Output of a DFT surrogate for materials that may not exist (not first-principles results).

[ML-r2SCAN+rVV10] Sr2SnGeS4 (space group P2/m), (111) surface, from the bulk band edges: VBM depth below vacuum = 3.92 eV
[ML-r2SCAN+U] Eu11Al3Zn3P8O38 (space group P2, no. 3): formation energy = -3.01 eV per atom
[ML-r2SCAN with HSE06 band edges] InAlP2 (001) with a Pt3Si overlayer (remark: this method failed a lab check): Φ_Bn = 1.21 eV
[ML-RPBE] Ti2Cu (space group I4/mmm), (110) surface: H adsorption energy (RPBE) = -0.90 eV
[ML-r²SCAN] MgV2Rh3Sb3 (space group Cc, no. 9): electron effective mass = 1.43 m0
[ML-r2SCANh] Cu2CaSiSSe3 (space group Cm): electronic part of the relative permittivity (ε_el) = 6.30
[ML-r2SCAN+rVV10] Cs2NaAs (space group P63/mmc, no. 194), temp. 300 K: phonon thermal conductivity of the isotopically pure crystal = 0.71 W m⁻¹ K⁻¹
[ML-r²SCAN] Y2Au3Al4Si (space group P-4m2, no. 115): bare plasma frequency ω_pl = 4.65 eV
[ML-r2SCAN+rVV10] K2BiHF6 (space group P312, no. 149): formation energy = -2.62 eV per atom
[ML-r2SCAN+rVV10] Al4GeC4 (space group Pnma, no. 62): K_0 = 175 GPa
[ML-HSE06] CdBe2S3 (space group Fdd2), interstitial Cd (remark: further charges may be stable): acceptor level (0/-) above E_v = 3.42 eV
[ML-r²SCAN] SrSeO3 (space group Pnma, no. 62): electronic part of the relative permittivity (ε_el) = 3.25
[ML-r2SCAN+rVV10] (0001) La6Ca2YO9 surface (space group P-3m1, no. 164): E_surf = 1.12 J/m²
[ML-r2SCAN with hybrid band edges] monolayer WS2 channel with an a-Hf0.8Al0.2O1.9 dielectric (remark: a learned potential made the glass; this method failed a lab check): conduction band offset ΔE_c (positive if lower in the semiconductor) = 1.94 eV
[ML-r2SCAN+rVV10] amorphous Si16Ga11Te73 (remark: a learned potential made the glass): formation energy per atom (E_form) = -0.04 eV per atom
[ML-r²SCAN] crystalline Zr3NbN4 in contact with a-ZrO2 (remark: a learned potential made the glass; this method failed a lab check): metal gate effective work function = 3.48 eV
[ML-r²SCAN] Ca4RuSn (space group C2/c, no. 15): predicted bandgap energy = 0.00 eV
[ML-r2SCAN+rVV10] bilayer GaGeS (remark: this method failed a lab check): separation work = 0.253 J/m²
[ML-r2SCAN+rVV10 with HSE06 band edges] Sr2ZnN2 (001) on top of BaF2 (111): valence band offset ΔE_v (positive if lower in the substrate) = 6.43 eV
[ML-r2SCAN+rVV10] Ag (001)/Li-terminated LiAlO2 (101) interface (remark: this method failed a lab check): work of interfacial separation per unit area = 0.55 J/m²
[ML-r²SCAN] ZnSiP2 (space group I-42d): K_0 = 94 GPa
[an ML model of the study of adsorption in HSE06 (starting from r2SCAN's structures)] (1 0 0) YPt surface (space group Fm-3m, no. 225): energy of adsorption of OH from the Heyd–Scuseria–Ernzerhof (HSE06) functional = -1.53 eV
[ML-r²SCAN] Y2Zn12Al5 (space group P-62m), (21-31) surface: work function Φ = 4.18 eV
[ML-r2SCAN+rVV10 with HSE06 band edges] P63/mmc Tm(0001) on Pm-3m LaAlO3(100) (remark: this method failed a lab check; 4f levels left out): Φ_Bn = 0.53 eV
[an ML model of the study of a defect (r2SCAN, against HSE06's band edges)] Nd2Si2O7 (space group P41212, no. 92), Cl-for-O substitution (remark: further charges may be stable): defect formation energy E_f (E_F at midgap, most favorable chemical potentials) = 1.34 eV
[ML-r²SCAN] Sn in the W matrix (T = 700 K): free energy of grain boundary segregation = -1.54 eV
[ML-r²SCAN] Mo3Ni in contact with a-SiO2 (remark: a learned potential made the glass; this method failed a lab check): metal gate effective work function = 4.15 eV
[ML-r2SCAN+rVV10] (1 0 0) ZrO2 surface (space group Pnma, no. 62): E_surf = 1.53 J/m²
[ML-r2SCAN+rVV10] Hg2AsGaSe5 (space group Cmc21, no. 36) (remark: without LO-TO splitting): ω_max(Γ) = 285 cm-1
[ML-r2SCAN+rVV10] I41/amd WB(001) on Amm2 La4O4Se3(100) (remark: this method failed a lab check): interface separation energy = 1.21 J/m²
[ML-r2SCAN with HSE06 band edges] LiBeP (space group P4/nmm, no. 129), Si-for-P substitution (remark: further charges may be stable): donor level (+/0) above E_v = 0.10 eV
[ML-r²SCAN] Mg4Pd3Cu (space group R-3m, no. 166): K_0 = 97 GPa